# Properties predicted by machine learning for possibly hypothetical materials (not first-principles results)

With ML-r2SCAN, we obtain for BaTaF7 in P21/m an average energy of the polar longitudinal-optic modes of 38.2 meV.

Calculations on DyFeO3 orthoferrite with ML-r2SCAN yield an average energy of the polar longitudinal-optic modes of 66.7 meV.

With ML-r2SCAN+rVV10 and r2SCAN, we obtain for Ag3Ga3GeSe8 in P-4 an average energy of the polar longitudinal-optic modes of 24.6 meV.

Calculations on K3SrCaY3Mn4O16 in Pm with ML-r2SCAN yield an average energy of the polar longitudinal-optic modes of 62.9 meV.

Calculations on Cs8KRb7S8 in C2/c with ML-r2SCAN+rVV10 and r2SCAN yield an average energy of the polar longitudinal-optic modes of 21.3 meV.

With ML-r2SCAN, we obtain for Mg2TiTe4 in P4122 an average energy of the polar longitudinal-optic modes of 26.9 meV.

Calculations on Rb2SrSiO4 in Pca21 with ML-r2SCAN yield an average energy of the polar longitudinal-optic modes of 37.6 meV.

With ML-r2SCAN+rVV10 and r2SCAN, we obtain for CaIn2Se4 in Fddd an average energy of the polar longitudinal-optic modes of 22.7 meV.

Calculations on Nd2GaAlO6 in C2/m with ML-r2SCAN yield an average energy of the polar longitudinal-optic modes of 68.8 meV.

Calculations on Er(SO3)F in P21/c with ML-r2SCAN yield an average energy of the polar longitudinal-optic modes of 52.0 meV.

Calculations on bismuth tellurochloride in Pnma with ML-r2SCAN+rVV10 and r2SCAN yield an average energy of the polar longitudinal-optic modes of 17.8 meV.

Calculations on Ba2Mg3O5 in P4122 with ML-r2SCAN yield an average energy of the polar longitudinal-optic modes of 50.2 meV.

Calculations on Cs2Zn3SnP4 in Ibam with ML-r2SCAN+rVV10 and r2SCAN yield an average energy of the polar longitudinal-optic modes of 26.9 meV.

Calculations on Li3PSe3Zr in P-3c1 with ML-r2SCAN yield an average energy of the polar longitudinal-optic modes of 34.9 meV.

Calculations on Rb3SmP2S8 in P21 with ML-r2SCAN+rVV10 and r2SCAN yield an average energy of the polar longitudinal-optic modes of 23.1 meV.

Calculations on Sr4Mg2SiO12 in C2/m with ML-r2SCAN yield an average energy of the polar longitudinal-optic modes of 52.9 meV.

With ML-r2SCAN, we obtain for Sr2NbN3 in Cmc21 an average energy of the polar longitudinal-optic modes of 59.2 meV.

With ML-r2SCAN, we obtain for orthorhombic lithium titanyl phosphate an average energy of the polar longitudinal-optic modes of 89.3 meV.

Calculations on Rb2TiOS2 in P21/c with ML-r2SCAN yield an average energy of the polar longitudinal-optic modes of 29.7 meV.

With ML-r2SCAN, we obtain for calcium diselenite in Pbcn an average energy of the polar longitudinal-optic modes of 47.8 meV.

Calculations on cadmium selenide in Pnma with ML-r2SCAN+rVV10 and r2SCAN yield an average energy of the polar longitudinal-optic modes of 18.2 meV.

Calculations on barium chromate in I41/a with ML-r2SCAN yield an average energy of the polar longitudinal-optic modes of 33.4 meV.

With ML-r2SCAN+rVV10 and r2SCAN, we obtain for TlAl2As3 in Cc an average energy of the polar longitudinal-optic modes of 29.0 meV.

Calculations on K2In2Al2P4O16(OH)2 in P-1 with ML-r2SCAN yield an average energy of the polar longitudinal-optic modes of 60.1 meV.

With ML-r2SCAN+rVV10 and r2SCAN, we obtain for Rb3SmP2Se8 in P21 an average energy of the polar longitudinal-optic modes of 16.7 meV.

Calculations on Ba3LaAl2Ga2P7 in I4mm with ML-r2SCAN yield an average energy of the polar longitudinal-optic modes of 28.7 meV.

Calculations on Th2ZrO6 in C2/c with ML-r2SCAN yield an average energy of the polar longitudinal-optic modes of 70.9 meV.

Calculations on LiPdPS4 in I4/mcm with ML-r2SCAN yield an average energy of the polar longitudinal-optic modes of 44.3 meV.

Calculations on Ag3NbTe4 in P-43m with ML-r2SCAN+rVV10 and r2SCAN yield an average energy of the polar longitudinal-optic modes of 13.6 meV.

Calculations on Ca2TiO4 in Fd-3m with ML-r2SCAN yield an average energy of the polar longitudinal-optic modes of 74.8 meV.

With ML-r2SCAN+rVV10 and r2SCAN, we obtain for AgAlSeS in P63mc an average energy of the polar longitudinal-optic modes of 37.3 meV.

With ML-r2SCAN, we obtain for FeScO3 in Pnma an average energy of the polar longitudinal-optic modes of 71.3 meV.